Estimates for ideal, clean interfaces

Q: What does ML-r2SCAN+rVV10 give for Pm-3m ErMg(100) on Fm-3m CaO(100) (remark: this method failed a lab check: work of separation)?
A: The work of separation is 1.1 J/m².

Q: What does ML-r2SCAN+rVV10 give for orthorhombic MgTi2O5 (110) with a cubic RbF (100) overlayer?
A: The work of separation is 0.6 J/m².

Task: estimate the ML-r2SCAN+rVV10 result for orthorhombic RuAs2 (010) with a cubic Fe4N (111) overlayer (remark: this method failed a lab check: work of separation).
Answer: work of separation 3.1 J/m²

Q: What does ML-r2SCAN+rVV10 give for cubic CsPbCl3 (100) with an orthorhombic Cr3C2 (100) overlayer (remark: this method failed a lab check: work of separation)?
A: The work of separation is 1.8 J/m².

Task: estimate the ML-r2SCAN+rVV10 result for Y (0001) on top of WSi2 (110) (remark: this method has passed no lab check, and failed one on pairs that react).
Answer: work of separation 3.3 J/m²

Q: What does ML-r2SCAN+rVV10 give for Sr (111) on top of Ti-terminated CaTiO3 (010) (remark: this method failed a lab check: a work of adhesion's change between two substrates)?
A: The work of separation is 1.9 J/m².

Q: What does ML-r2SCAN+rVV10 give for orthorhombic SrGd2O4 (001) with an orthorhombic ScAlO3 (100) overlayer?
A: The work of separation is 1.8 J/m².

Task: estimate the ML-r2SCAN+rVV10 result for Fm-3m Pb(100) on Fm-3m Cu(110).
Answer: work of separation 2 J/m²

Q: What does ML-r2SCAN+rVV10 give for rhombohedral BaSiF6 (11-20) with a hexagonal Zn (0001) overlayer (remark: this method failed a lab check: work of separation)?
A: The work of separation is 0.3 J/m².

Task: estimate the ML-r2SCAN+rVV10 result for rhombohedral CuInO2 (11-20) with a perovskite YScO3 (100) overlayer.
Answer: work of separation 1.5 J/m²

Q: What does ML-r2SCAN+rVV10 give for cubic MgAl2O4 (110) with a NaCl-type LiH (100) overlayer?
A: The work of separation is 0.8 J/m².

Q: What does ML-r2SCAN+rVV10 give for Re (0001) on top of TeO2 (101) (remark: this method failed a lab check: a work of adhesion's change between two substrates)?
A: The work of separation is 1.6 J/m².